Machine-learning estimates, not calculations

{"compound": "monoclinic HfO2", "system": "lanthanum substituting for hafnium next to interstitial iron", "method": "ML-predicted HSE06", "binding energy (positive if they attract) (La_Hf(-1) + Fe_i(+4) → La_Hf–Fe_i(+3)) [eV]": 1.3}